# A fitted model's guesses for materials that may not exist (not first-principles results)

ML-r²SCAN run on a-Ca₇₈Hf₁₈B₄ (at.%) (remark: a learned potential made the glass) finished: formation energy = 0.17 eV/atom
ML-r²SCAN run on Mg₃Ti/a-HfSiO₄ gate stack (remark: a learned potential made the glass; this method failed a lab check) finished: effective work function = 3.68 eV
ML-r²SCAN run on Sm₃Mo [P6₃/mmc] (remark: 4f levels left out) finished: estimated band gap = 0.00 eV
ML-r2SCAN+rVV10 run on Sn(MoO₄)₂ [C2/c] finished: mean lattice thermal conductivity with one isotope of each element at 300 K by the Boltzmann equation in r2SCAN = 5.3 W/(m K)